Crystal, Theory, Remark, Result
Ge24As11Se65 glass (at.%), ML-HSE06, a learned potential made the glass, estimated band gap (tail states excluded) 2.30 eV
amorphous Si98Ta2 oxynitride with 21% N, ML-r²SCAN, a learned potential made the glass, estimated band gap Eg including band-tail states 3.31 eV
amorphous Sb14S71Te15, ML-r2SCAN+D3, a learned potential made the glass, estimated band gap (tail states excluded) 1.27 eV
amorphous Fe56Te35Mg9 oxide, ML-r²SCAN, a learned potential made the glass, estimated band gap Eg including band-tail states 2.42 eV
In12Sb8Te65Se15 glass (at.%), ML-r2SCAN+D3, a learned potential made the glass, estimated band gap (tail states excluded) 0.98 eV
Si8As23Te41S28 glass (at.%), ML-r2SCAN+D3, a learned potential made the glass, estimated band gap (tail states excluded) 1.32 eV
Ge9As5Sb26Se60 glass (at.%), ML-HSE06, a learned potential made the glass, estimated band gap (tail states excluded) 2.07 eV
(Y2O3)0.39(SiO2)0.471(Al2O3)0.081(TiO2)0.059 glass, ML-HSE06, a learned potential made the glass, estimated band gap Eg including band-tail states 5.03 eV
Ge51Te10Se39 glass (at.%), ML-r2SCAN+D3, a learned potential made the glass, estimated band gap (tail states excluded) 1.31 eV
Ge46As25Se29 glass (at.%), ML-r2SCAN+D3, a learned potential made the glass, estimated band gap (tail states excluded) 1.29 eV
Si0.86Ti0.14O1.66N0.23 glass, ML-HSE06, a learned potential made the glass, estimated band gap Eg including band-tail states 3.62 eV
amorphous S oxynitride with 20% N, ML-HSE06, a learned potential made the glass, estimated band gap Eg including band-tail states 4.25 eV